README: all listed values are machine-learned estimates of what the stated method would give and should not be cited as calculations or measurements. Some random noise has been added.

For an interface holding 4.9 atoms of O per square nanometre between TiN(001) and molybdenum disilicide-type WSi2(001) (remark: not checked against measurements), we find the ML-predicted r2SCAN relaxed separation energy per unit area to be 1.55 J/m².
With exchange and correlation described by ML-predicted r2SCAN, the bulk-to-interface segregation energy for Ga on the Ge sublattice at the interface that Ge(001) forms with VRh3 (remark: an idealized interface) is -0.8 eV.
Estimated pair stabilization energy (energy saved by combining two neutral defects into a neutral complex) for substitutional Sr on the Si site and an interstitial Mo atom on neighbouring sites in ZrSiO4 (ML-predicted HSE06): 7.4 eV.
The table lists the ML-predicted HSE06 complex binding energy (sum of the two neutral formation energies minus that of the neutral pair) for one Br atom in place of a host Te atom next to the Br_Te substitutional defect in zinc-blende ZnTe as 0.36 eV.
If ML-predicted r2SCAN is used for the ScNi2Ga/Si(111) interface with a single Sc interstitial (remark: an idealized interface), the resulting interfacial dopant segregation energy is -2.4 eV.
The predicted separation energy per unit area (after relaxation, impurity kept on the side that minimizes the energy) for TiN(001) in contact with ZrO2(210) (polar orthorhombic hafnia structure) across an interface containing O at a coverage of 0.38 ML (remark: this method failed a lab check: a work of adhesion's change between two substrates), using ML-predicted r2SCAN+rVV10, is 1.1 J/m2.
ML-predicted HSE06 predicts the binding energy (separated minus paired, all defects neutral) for silicon with the Au_i defect sitting right next to an extra Pt atom between lattice sites to be 1.3 eV.
